The following values are all machine-learning estimates of the named functional's results, rather than calculations or measurements. Some random noise has been added.

The binding energy of the complex (neutral pair from neutral constituents, positive = bound) that estimated HSE06 assigns to a vacancy of N next to interstitial Ti in Si2N2O (Cmc21) is 3.9 eV.
The estimated HSE06 prediction for the association energy (positive if bound) for neutral pair from neutral constituents of N-site H next to Ga-site vanadium in wurtzite GaN (P6<sub>3</sub>mc) is about 1.7 eV.
In estimated HSE06, the association energy (positive means attraction) for neutral defects associated with a vacancy of B next to interstitial Fe in cubic BAs (F-43m) is 3.50 eV.
Based on estimated HSE06, the binding energy (positive if they attract) (between neutral defects) for an interstitial copper atom paired with an interstitial tantalum atom in ordered Hf0.5Zr0.5O2 (Pc, No. 7, an ordered alloy) is estimated at 0.1 eV.
The entry for the zinc-antimony pair (Zn$_\text{i}$–Sb$_\text{O}$) in baddeleyite (ZrO$_{2}$) records the estimated HSE06 complex binding energy (energy released on pairing) for neutral pair from neutral constituents as 1.91 eV.
We consider a pair made of Cd replacing Y and Mn replacing Y in cubic yttrium oxide (#206), for which the estimated HSE06 complex binding energy (positive means attraction) for neutral pair from neutral constituents is 0.7 eV.
For As on O's site next to interstitial O in rhombohedral LaAlO3 (R-3c), we find the estimated HSE06 pair binding energy (energy released on pairing) for neutral pair from neutral constituents to be 1.6 eV.
The estimated HSE06 functional places the pairing energy (> 0 is attractive) for neutral defects for the Mn_i–Re_Ga complex in gallium monophosphide at about 1.5 eV.
The entry for Si on S's site next to interstitial Ni in 2H-MoS2 (P63/mmc) records the estimated HSE06 binding energy (neutral pair from neutral constituents, positive if bound) as about 2.1 eV.
At the estimated HSE06 level, the E_bind for neutral pair from neutral constituents (energy released on pairing) for Bi on S's site next to interstitial O in 2H-WS2 (P63/mmc) is about 0.10 eV.
Checked the estimated HSE06 pairing energy (neutral pair from neutral constituents, positive means attraction) for a B–Br defect pair (B(i)–Br(O)) in m-hafnium oxide and got -1.2 eV.
Estimated HSE06 predicts the pair dissociation energy (energy needed to split the neutral pair into isolated neutral defects) for the Mn_Mo substitutional defect paired with an adsorbed Pd atom at nearest-neighbour distance in ML MoSe2 to be 1.71 eV.
The estimated HSE06 data give the pair binding energy (positive = bound) for neutral pair from neutral constituents for a Ni interstitial defect paired with a Zr interstitial defect in 2H-WS2 as 0.5 eV.
